Estimated by a model fitted to DFT

| Crystal | Symmetry | Case | Functional | Result |
|---|---|---|---|---|
| cubic Y₂O₃ | - | pair made of a vanadium interstitial defect and a hafnium atom occupying an yttrium lattice site | ML-HSE06 | binding energy (positive if they attract) (Hf_Y(0) + vanadium_i(-1) → Hf_Y–vanadium_i(-1)) 0.77 eV |
| β-Ga₂O₃ | - | Crᵢ-Ge_Ga associate | estimated HSE06 | binding energy (positive if they attract) (Fermi level at the host's own trapped hole's level) -1.15 eV |
| periclase (MgO) | - | pair made of a vanadium interstitial defect and a magnesium vacancy defect | surrogate HSE06 | binding energy (positive if they attract) (between neutral defects) 10.93 eV |
| diamond cubic Si | Fd-3m | interstitial C next to interstitial Ni | surrogate HSE06 | binding energy (positive if they attract) (between neutral defects) 0.88 eV |